Estimates, from a fitted model

For each compound: ML-estimated mean atomic volume [Å³]; ML-estimated bulk modulus [GPa]
NaAl3TeO3F8 is 12.1 55
Na₆CuSe₂O₁₀ is 13.3 45.4
triclinic Ba₂B₅H₂ClO₁₀ (P1) is 11.8 57
Cs₂KSmF₆ is 21 31.8
BaTm₂CaO₅ is 15.0 119
GeAs₂H₁₆C₆Br₂ is 12.3 9.1
SrYCuTe3 is 29 40.1
YbHo3Cu3Si4Ag is 18.1 102
Sr₃Br₂O₂ is 23 50
SrYbFe₂Si₄N₉ is 12.0 152
Tl₂SnTe₃ is 33 19.4
tetragonal Sr₂CdGe₂O₇ (P4̄2₁m) is 15.3 86
K₂Tb₃As₂CO₁₁ is 14.5 75
GdTiB₄ is 10.5 192
EuBi₃ is 31 43.4
Li₃BiH₈O₇ is 9.4 31.6
CaMo2O4 is 12.2 149
Sc₂NiB₂Rh₅ is 12.9 215
TiGd₂MnO₆ is 12.1 161
Mn2CuRu4O9 is 10.9 187
Rb₂CdI₄ is 46 10.1
monoclinic CaH₈I₂O₄ (P2₁/c) is 14.3 19.3
Na₂Co₁₈Ag₃H₉C₅ is 9.3 153
AlCo₂C is 10.1 208